Rough figures, taken from calculations and perturbed at random

Q: What does approximate HSE06 give for a complex of antimony in place of one silicon atom and antimony at a silicon site in diamond cubic Si [Fd-3m]?
A: The binding energy with the Fermi level at the conduction band's bottom is 0.08 eV.